Surrogate-model predictions

According to estimated r2SCAN, interstitial Hf diffusion in Y3Al5O12 (Ia-3d) (garnet, charge +4) has an activation energy for migration of 1.74 eV.

According to surrogate HSE06, Cu at an interstitial site and the I-on-O substitution side by side in hexagonal La2O3 (P-3m1) has a fixed-charge binding energy (q = +6) of -0.78 eV.

According to surrogate HSE06, the Te-on-O substitution paired with substitutional Ag on the Ga site at nearest-neighbour distance in InGaZnO4 (P2/m) (an ordered alloy) (remark: shallow levels aren't counted) has a transition level above valence band (0/-1) of 1.98 eV.

At the ML-estimated HSE06 level, As on C's site next to Ca on C's site in diamond (remark: shallow levels aren't counted) shows a position of the +1/0 level above the VBM of 2.34 eV.